Machine-learning estimates, not calculations

We ran ML-estimated HSE06 on Cu on the Ti sublattice paired with a vacant O site at nearest-neighbour distance in antiferrodistortive SrTiO3 and found that its fixed-charge binding energy for Cu_Ti(0) + v_O(+2) → Cu_Ti–v_O(+2) is 0.67 eV.
When the interstitial Sb atom carrying total charge -1 in AlAs (space group F-43m) (zinc-blende) is calculated with ML-predicted HSE06, the hopping barrier for long-range diffusion is 1.07 eV.
We ran estimated r2SCAN on the +1 state of interstitially diffusing W in CdTe (space group F-43m) (zinc-blende) and found that its migration barrier is 0.92 eV.
We ran surrogate HSE06 on an extra Fe atom between lattice sites and substitutional Se on the O site on neighbouring sites in wurtzite ZnO (remark: shallow levels aren't counted) and found that its CBM-referenced depth of ε(+3/+2) is 2.18 eV.
When Zr on Y's site next to interstitial Co in cubic Y2O3 (space group Ia-3) is calculated with ML-HSE06, the binding energy, neutral complex from neutral partners is 0.57 eV.
We ran ML-estimated HSE06 on substitutional O on the Si sublattice next to interstitial K in diamond cubic Si (space group Fd-3m) and found that its binding energy (positive if they attract) (O_Si(0) + K_i(+1) → O_Si–K_i(+1)) is 1.02 eV.
We ran surrogate HSE06 on interstitial Na beside an extra, interstitial Cr atom in HfO2 (space group Pca21) and found that its binding energy (positive if they attract) (Cr_i(+4) + Na_i(+1) → Cr_i–Na_i(+5)) is -0.42 eV.
When diffusing W interstitials in charge state +3 in Ga2O3 (space group C2/m) (β-phase) is calculated with ML-estimated HSE06, the migration barrier is 1.45 eV.
We ran ML-HSE06 on Ga on Mo's site next to a vacancy of Mo in 2H-MoS2 (space group P63/mmc) and found that its binding energy (positive if they attract) (Ga_Mo(-1) + v_Mo(-1) → Ga_Mo–v_Mo(-2)) is 0.77 eV.
When Al occupying one Sn site paired with a single Mo atom replacing Sn at nearest-neighbour distance in rutile SnO2 (space group P42/mnm) is calculated with estimated HSE06, the fixed-charge binding energy for Al_Sn(-1) + Mo_Sn(+1) → Al_Sn–Mo_Sn(0) is 0.57 eV.
When one C atom in place of a host Ti atom in the first coordination shell of Zr on the Ti sublattice in anatase (TiO2) is calculated with surrogate HSE06, the binding energy (positive if they attract) (between neutral defects) is 0.13 eV.
When a nearest-neighbor pair of a La_C substitution and B at a Si site in zinc-blende SiC is calculated with ML-estimated HSE06, the pair binding energy for a Fermi level at the conduction band's bottom is 1.55 eV.